Estimated by a model fitted to DFT

compound  case  theory  binding energy of the complex (B_{Ge}[-] + Cr_{i}[+] ⇌ (B_{Ge}-Cr_{i})[0], > 0 is attractive) [eV]
zinc-blende SiGe  (B_{Ge} + Cr_{i}) complex, alloy in an ordered configuration  ML-HSE06 hybrid DFT  0.51